Values estimated by a neural network for real and hypothetical materials (not simulated directly)

According to ML-r2SCAN+rVV10, the β-NaFeO2-structured MgSiN2(100)–Sr(001) interface (remark: this method failed a lab check) has a work of separation of 1.58 J/m².

At the ML-DFT (r2SCAN) level, KLuZrO4 in Pm (remark: without LO-TO splitting) shows a highest zone-center phonon frequency of 696 cm-1.

At the ML-r2SCAN+rVV10 with HSE06 band edges level, orthorhombic KO(010) on cubic SrTiO3(100) shows a valence offset (film less substrate) of 0.61 eV.

At the ML-r2SCAN with HSE06 band edges level, Br_Te in Cu2CdSiTe2S2 in Fmm2 (defect formation energy minimized over growth conditions) (remark: further charges may be stable) shows a formation energy with Fermi level in mid gap of 0.74 eV.